Machine-learning estimates, not calculations

polar orthorhombic HfO2 (Pca21), nearest-neighbor pair of a Mo atom occupying a Hf site and Mg substituting for Hf
functional: ML-estimated HSE06
remark: shallow levels aren't counted
transition level below conduction band (-2/-3): 1.23 eV